Output of a DFT surrogate for possibly hypothetical materials.

| compound | space group | theory | remark | ω_max(Γ) [cm⁻¹] |
|---|---|---|---|---|
| rhombohedral HfSn(BO3)2 | R-3 | ML-r2SCAN+U | without LO-TO splitting | 1249 |
| C4H6AtLiO6 | P-1 | ML-r2SCAN+rVV10 | without LO-TO splitting | 3587 |
| monoclinic LiLa2NbSe6 | P21/c | ML-DFT (r2SCAN) | without LO-TO splitting | 279 |
| tetragonal Fe6CoGe | P4/mmm | ML-DFT (r2SCAN) | without LO-TO splitting | 306 |
| monoclinic Na2Sr(PO4)F | P21 | ML-DFT (r2SCAN) | without LO-TO splitting | 1078 |
| hexagonal Sr5NiBi3 | P63/mcm | ML-r2SCAN+rVV10 | without LO-TO splitting | 177 |
| orthorhombic Y5V2O12 | Imm2 | ML-r2SCAN+U | without LO-TO splitting | 774 |
| Rb2CuF5 | P4/mmm | ML-DFT (r2SCAN) | without LO-TO splitting | 553 |
| cubic CaSc2S4 | Fd-3m | ML-DFT (r2SCAN) | without LO-TO splitting | 362 |
| orthorhombic SrCuScTeSe2 | Cmcm | ML-r2SCAN+rVV10 | without LO-TO splitting | 243 |
| Ba4SrO5 | I4/m | ML-DFT (r2SCAN) | without LO-TO splitting | 334 |
| monoclinic Li4ZnTeO6 | C2 | ML-DFT (r2SCAN) | without LO-TO splitting | 672 |
| tetragonal Lu5SiS4 | I4/m | ML-DFT (r2SCAN) | without LO-TO splitting | 343 |
| Mg5Zn5S8O2 | Pmm2 | ML-r2SCAN+rVV10 | without LO-TO splitting | 541 |
| orthorhombic BaCu2GeS4 | I222 | ML-DFT (r2SCAN) | without LO-TO splitting | 383 |
| rhombohedral HReO4 | R3 | ML-PBE0 | without LO-TO splitting | 2755 |
| BaYGe2 | P21/m | ML-DFT (r2SCAN) | without LO-TO splitting | 219 |
| RbPuF4 | Pnma | ML-r2SCAN+U | without LO-TO splitting | 439 |
| orthorhombic Na2Tl2SeS3 | P2221 | ML-r2SCAN+rVV10 | without LO-TO splitting | 310 |
| triclinic C8H8N8S2Zn | P-1 | ML-r2SCAN+rVV10 | without LO-TO splitting | 3439 |
| rhombohedral SrCo4O8 | R-3m | ML-r2SCAN+U | without LO-TO splitting | 634 |
| orthorhombic CaBiGaB2O7 | Cmm2 | ML-DFT (r2SCAN) | without LO-TO splitting | 1116 |
| tetragonal RaCdSbF | P4/nmm | ML-r2SCAN+rVV10 | without LO-TO splitting | 222 |
| rhombohedral BaIn2SnO6 | R-3 | ML-DFT (r2SCAN) | without LO-TO splitting | 585 |
| NiPd3Si4 | P21/m | ML-DFT (r2SCAN) | without LO-TO splitting | 407 |
| SrGeTeO6 | P312 | ML-PBE0 | without LO-TO splitting | 724 |
| FrBa4CuO4(CO3)2 | I-42m | ML-DFT (r2SCAN) | without LO-TO splitting | 1444 |
| monoclinic Y5V2Co5O20 | C2 | ML-PBEsol+U | without LO-TO splitting | 804 |
| CuPt2RhO6 | Cmmm | ML-DFT (r2SCAN) | without LO-TO splitting | 692 |
| FeSO3 | P21/c | ML-r2SCAN+U | without LO-TO splitting | 1069 |
| orthorhombic Sc3RhIn2 | Cmmm | ML-DFT (r2SCAN) | without LO-TO splitting | 244 |
| CaCr2In3GaO10 | Cm | ML-r2SCAN+U | without LO-TO splitting | 710 |